## cubic PbTe(111)/trigonal CaMg2Bi2(0001) stack
ML-r2SCAN+rVV10 with HSE06 band edges results
valence band discontinuity ΔEv (positive if higher in PbTe): -1.06 eV

## amorphous Ga31As11Se58
ML-r2SCAN+rVV10 results
remark: a learned potential made the glass
density ρ: 4.67 g/cm3

## cubic RhPtMgSb (space group F-43m)
ML-DFT-r2SCAN results
ħω_p: 5.68 eV

## monolayer antimonene on Tl(0001)
ML-r2SCAN+rVV10 results
work of adhesion W_adh for rigid separation: 0.49 J/m2

## orthorhombic SnSrS3 (space group Pnma), Ga substituting for Sr
ML-r2SCAN with HSE06 band edges results
remark: further charges may be stable
(+/0) thermodynamic transition level above the valence band edge: 1.18 eV

## interface between Pt2Si and AlGaSb2(110)
ML-DFT-r2SCAN results
interfacial energy: 0.26 J/m2

## tetragonal InZn2CuSe4 (space group I-42m), Cr substituting for Zn, in the growth that favours it most
ML-r2SCAN with HSE06 band edges results
remark: further charges may be stable
formation energy with the Fermi level at midgap: 0.92 eV

## P-doped Al at 550 K
ML-DFT-r2SCAN results
ΔG_seg (bulk → GB): -0.59 eV

## (110) orthorhombic CuLuO3 surface (space group Pna2_1), from the bulk band edges
ML-DFT-HSE06 results
E_vac − E_VBM: 6.88 eV

## hexagonal zirconium (space group P6/mmm), dilute W impurity
ML-DFT-r2SCAN results
ΔH_sol (elemental solute reference): 1.32 eV

## Be0.6Zr0.4O1.4/SiGe insulator-semiconductor interface
ML-r2SCAN with hybrid band edges results
remark: a learned potential made the glass; this method failed a lab check
conduction band offset (CBO, Be0.6Zr0.4O1.4 relative to SiGe): 2.16 eV

## SrSnO3/Sr0.5Pb0.5ZrO3 interface grown on LaAlO3(001)
an ML model of a dielectric-dependent hybrid + SOC results
remark: this method failed a lab check
conduction band discontinuity ΔEc (positive if higher in Sr0.5Pb0.5ZrO3): 0.80 eV

## tetragonal Pd4Se(001) on an orthorhombic BaSi2O5(100) substrate
ML-r2SCAN+rVV10 with HSE06 band edges results
remark: this method failed a lab check
Ec − EF at the interface: 3.17 eV

## tetragonal SnIn2MgP4 (space group I-42m)
ML-r2SCAN+rVV10 results
average lattice thermal conductivity κL at room temperature without isotope scattering (Boltzmann transport equation, r2SCAN): 26.1 W/m-K

## amorphous Sb78Ta22 oxide
an ML model of a learned potential results
density ρ: 4.98 g/cm3

## amorphous Si93Ti7 oxynitride with 18% N
ML-DFT-r2SCAN results
remark: a learned potential made the glass
predicted band gap Eg including band-tail states: 2.41 eV

## triclinic ZnCu6F12 (space group P-1)
ML-r2SCAN+U results
K0: 71 GPa

## (0001) rhombohedral Bi3O4F surface (space group R-3m)
ML-r2SCAN+rVV10 results
γ_surf: 0.24 J/m2

## a-Si–Ca–Al–O (26.2 at.% Si, 8.4 at.% Ca, 1.8 at.% Al and 63.6 at.% O)
ML-r2SCAN+rVV10 results
remark: a learned potential made the glass
E: 67 GPa

## (100) monoclinic Cu2ZnSiGa2S2 surface (space group C2)
ML-DFT-r2SCAN results
E_vac − E_VBM: 4.75 eV

## CsFeOF2 (space group Pc)
ML-r2SCAN+U results
enthalpy of formation: -2.45 eV/atom

## P63mc CuI(10-10) on Pm-3m LaAlO3(100)
ML-r2SCAN+rVV10 results
remark: this method failed a lab check
W_sep: 0.67 J/m2

## tetragonal Rh2MgGe2 (space group P4/mbm)
ML-DFT-r2SCAN results
modulus of rigidity: 55 GPa

## monoclinic Sc3KO5 (space group P2_1/m)
ML-r2SCAN+rVV10 and HSE06 results
static dielectric constant ε0: 15.4

## monoclinic Tl4O4C (space group Cm), O vacancy defect
ML-DFT-HSE06 results
remark: further charges may be stable
(+/0) thermodynamic transition level above the valence band edge: 1.46 eV

## monoclinic Ti2SPtC2Si (space group P2/m)
ML-DFT-r2SCAN results
predicted energy band gap: 0.00 eV

## (110) cubic Sr4SeTe3 surface (space group Pm-3m)
ML-DFT-r2SCAN results
γ_surf: 0.55 J/m2

## monoclinic Cr4TiHfLi6S12 (space group Pc), at 300 K
ML-DFT-r2SCAN results
lattice thermal conductivity without isotope scattering: 2.65 W/m-K

## monolayer SnS2 on an Al(100) electrode
ML-r2SCAN+rVV10 with HSE06 band edges results
remark: this method failed a lab check
Ec − EF at the interface: 0.71 eV

## orthorhombic Sr2Si(001)/cubic Mg2Sn(111) stack
ML-r2SCAN+rVV10 with HSE06 band edges results
valence band discontinuity ΔEv (positive if higher in Sr2Si): -0.25 eV

## a-Zr–Ti–Hf–O (20.7 at.% Zr, 8 at.% Ti, 4.7 at.% Hf and 66.7 at.% O)
ML-r2SCAN with HSE06's shift results
remark: a learned potential made the glass; this method failed a lab check
predicted Tauc bandgap Eg: 4.40 eV

## orthorhombic RuTi3O8 (space group Immm)
ML-DFT-HSE06 results
effective mass (holes): 2.17 m_0